Surrogate-model predictions

monoclinic HfO2, Ca_Hf-Fe_Hf pair / ML-HSE06 / stabilization energy of the pair in Ca_Hf(-2) + Fe_Hf(-1) → Ca_Hf–Fe_Hf(-3) -0.24 eV
4H-SiC, La on C's site next to Zn on C's site / ML-HSE06 / fixed-charge binding energy (q = -3) -0.31 eV
α-Al2O3, Cu interstitial beside a vacancy on the Al site / ML-predicted HSE06 / neutral binding energy 11.5 eV
bulk hexagonal BN, nearest-neighbor pair of a Cr_i interstitial and a cobalt atom at an interstitial site / surrogate HSE06 / binding energy when E_F lies at the valence band's top -2.39 eV